According to ML-DD-RSH-CAM, a missing Sb atom (VSb) in AlHfSbO6 [P42nm, no. 102] (remark: further charges may be stable) has an acceptor ionization energy (0/−1) of 2.68 eV.
According to ML-r²SCAN+rVV10 with HSE06 band edges, a F-on-Te substitution (FTe) in TiGeTe6 [C2/m, no. 12] (remark: further charges may be stable) has an acceptor ionization energy (0/−1) of 0.29 eV.
At the ML-HSE06 hybrid DFT level, a substitutional N dopant (NS) in sulfur [P3121, no. 152] (remark: further charges may be stable) shows an acceptor ionization energy (0/−1) of 1.26 eV.
At the ML-r²SCAN with HSE06 band edges level, a Li-on-Zn substitution (LiZn) in Zn2Si2AsP3 [C2, no. 5] (remark: further charges may be stable) shows an acceptor ionization energy (0/−1) of 0.02 eV.
According to ML-r2SCAN meta-GGA, a missing Ga atom (VGa) in gallium(III) oxide [C2/m, no. 12] (remark: further charges may be stable) has an acceptor ionization energy (0/−1) of 1.73 eV.
At the ML-HSE06 hybrid DFT level, Mg on Ga's site in Ga5P3Se3 [Pmm2] (remark: further charges may be stable) shows an acceptor ionization energy (0/−1) of 0.39 eV.
At the ML-r²SCAN with HSE06 band edges level, an Y-on-Cd substitution (YCd) in Cd2GeP4 [Pnma, no. 62] (remark: further charges may be stable) shows an acceptor ionization energy (0/−1) of 1.26 eV.
At the ML-HSE06 hybrid DFT level, N on O's site in CaCd3O4 [Pmn21] (remark: further charges may be stable) shows an acceptor ionization energy (0/−1) of 1.76 eV.
At the ML-HSE06 hybrid DFT level, a Mg-on-Ge substitution (MgGe) in zinc germanium phosphide [I-42d, no. 122] (remark: further charges may be stable) shows an acceptor ionization energy (0/−1) of 0.07 eV.
According to ML-DD-RSH-CAM, a N-on-Se substitution (NSe) in LaBiCu2O2Se2 [P4mm, no. 99] (remark: further charges may be stable) has an acceptor ionization energy (0/−1) of 0.64 eV.
According to ML-DD-RSH-CAM, interstitial H in ScAuSn [F-43m] (remark: further charges may be stable) has an acceptor ionization energy (0/−1) of 0.07 eV.
At the ML-r²SCAN with HSE06 band edges level, an As-on-S substitution (As_S) in NaVSi2P2S10 [Fdd2, no. 43] (remark: further charges may be stable) shows an acceptor ionization energy (0/−1) of 1.58 eV.
According to ML-r²SCAN with HSE06 band edges, S vacancy in GeTeS4 [C2/m] (remark: further charges may be stable) has an acceptor ionization energy (0/−1) of 0.86 eV.
At the ML-HSE06 hybrid DFT level, O on Te's site in BaTe2 [I4/mcm] (remark: further charges may be stable) shows an acceptor ionization energy (0/−1) of 0.55 eV.
According to ML-r²SCAN+rVV10 with HSE06 band edges, Mg on H's site in C7H8IN [P212121] (remark: further charges may be stable) has an acceptor ionization energy (0/−1) of 2.64 eV.
According to ML-r²SCAN with HSE06 band edges, a Mg-on-Sc substitution (MgSc) in BiSc(BO3)2 [R-3, no. 148] (remark: further charges may be stable) has an acceptor ionization energy (0/−1) of 0.81 eV.
According to ML-r²SCAN with HSE06 band edges, an O-on-P substitution (OP) in MgCdSi2P4 [I-4, no. 82] (remark: further charges may be stable) has an acceptor ionization energy (0/−1) of 1.48 eV.
At the ML-DD-RSH-CAM level, a N-on-S substitution (NS) in AgInSeS [Cc, no. 9] (remark: further charges may be stable) shows an acceptor ionization energy (0/−1) of 0.78 eV.
At the ML-r²SCAN with HSE06 band edges level, Sn on Hf's site in HfSnO4 [P21/c] (remark: further charges may be stable) shows an acceptor ionization energy (0/−1) of 4.27 eV.
According to ML-r²SCAN+rVV10 with HSE06 band edges, a Br-on-At substitution (BrAt) in TeAt5 [C2, no. 5] (remark: further charges may be stable) has an acceptor ionization energy (0/−1) of 0.97 eV.
According to ML-r²SCAN with HSE06 band edges, a Li-on-Ca substitution (Li_Ca) in calcium metavanadate [C2/m, no. 12] (remark: further charges may be stable) has an acceptor ionization energy (0/−1) of 1.11 eV.
At the ML-r²SCAN with HSE06 band edges level, Se on S's site in Be4SeS3 [Pmn21] (remark: further charges may be stable) shows an acceptor ionization energy (0/−1) of 4.17 eV.
According to ML-HSE06 hybrid DFT, a Br-on-O substitution (BrO) in KBaLuSi2O7 [P21/c, no. 14] (remark: further charges may be stable) has an acceptor ionization energy (0/−1) of 5.03 eV.
At the ML-r²SCAN+rVV10 with HSE06 band edges level, a N-on-Se substitution (NSe) in Cd2MgTe2Se [C222, no. 21] (remark: further charges may be stable) shows an acceptor ionization energy (0/−1) of 0.12 eV.
According to ML-HSE06 hybrid DFT, a N-on-Se substitution (NSe) in SrCu2Se2 [Pnma, no. 62] (remark: further charges may be stable) has an acceptor ionization energy (0/−1) of 0.07 eV.
At the ML-HSE06 hybrid DFT level, Mg on Te's site in Mg3HgTe4 [I-42m] (remark: further charges may be stable) shows an acceptor ionization energy (0/−1) of 2.02 eV.
At the ML-r²SCAN+rVV10 with HSE06 band edges level, a Pr-on-Cd substitution (PrCd) in cesium cadmium bromide [P63/mmc, no. 194] (remark: further charges may be stable; 4f levels left out) shows an acceptor ionization energy (0/−1) of 3.45 eV.
According to ML-HSE06 hybrid DFT, Al on Si's site in Si3N4 [Fd-3m] (remark: further charges may be stable) has an acceptor ionization energy (0/−1) of 0.24 eV.
According to ML-r²SCAN with HSE06 band edges, a Pb-on-Bi substitution (PbBi) in BiSb3O9 [P21/m, no. 11] (remark: further charges may be stable) has an acceptor ionization energy (0/−1) of 1.22 eV.
At the ML-r²SCAN with HSE06 band edges level, Cu on Mg's site in Mg2HfSnN4 [P2/m] (remark: further charges may be stable) shows an acceptor ionization energy (0/−1) of 1.32 eV.
At the ML-HSE06 hybrid DFT level, a Zn-on-S antisite defect (ZnS) in ZnMnCr4S8 [F-43m, no. 216] (remark: further charges may be stable) shows an acceptor ionization energy (0/−1) of 2.04 eV.
According to ML-HSE06 hybrid DFT, a Mg-on-Al substitution (MgAl) in aluminium phosphate [P3121, no. 152] (remark: further charges may be stable) has an acceptor ionization energy (0/−1) of 1.13 eV.